Estimated by a model fitted to DFT

crystal  space group  case  functional  remark  result
zinc-blende ZnSe  -  carbon in place of one selenium atom next to substitutional phosphorus on the selenium sublattice  ML-predicted HSE06  -  binding energy associated with C_Se(0) + P_Se(-1) → C_Se–P_Se(-1) 0.57 eV
zircon-type ZrSiO4  -  Be occupying one Si site and Sr occupying one Zr site on neighbouring sites  surrogate HSE06  shallow levels aren't counted  transition level for +1/0 relative to the VBM 0.53 eV
Hf0.5Zr0.5O2 in hafnia's polar orthorhombic form, with Hf and Zr in alternate (001) planes  -  first-neighbour pair formed by a single Fe interstitial and La occupying one Hf site  estimated HSE06  shallow levels aren't counted  depth of the +3/+2 level below the CBM 4.43 eV
cubic GaP  -  extra H atom between lattice sites next to one Li atom in place of a host Ga atom  estimated HSE06  shallow levels aren't counted  position of the 0/-1 level above the VBM 0.15 eV
α-quartz GeO2  P3121  vacancy on the Ge site beside Ca in place of one Ge atom  surrogate HSE06  shallow levels aren't counted  -1/-2 ionization level above the VBM 3.14 eV
wurtzite GaN  P63mc  P_N-Sr_Ga complex  ML-estimated HSE06  -  pair binding energy at total charge -1 -0.47 eV
quartz (SiO2)  P3221  nearest-neighbor pair of an oxygen atom at an interstitial site and interstitial fluorine  surrogate HSE06  -  energy released by the reaction F_i(0) + O_i(+1) → F_i–O_i(+1) 1.4 eV
corundum (Al2O3)  -  one Ti atom in place of a host Al atom paired with the Be-on-Al substitution at nearest-neighbour distance  ML-HSE06  shallow levels aren't counted  thermodynamic +2/+1 level above the valence band 0.47 eV